Estimated by a model fitted to DFT

{"formula": "Pm-3m TbMg(100) on Pnnm NiSb2(010)", "xc": "surrogate r2SCAN+rVV10", "work of separation W_sep [J/m²]": 2.8}
{"formula": "face-centered cubic Al(111)/cubic Mo₃Ge(100) junction", "xc": "surrogate r2SCAN+rVV10", "work of separation W_sep [J/m²]": 3.9}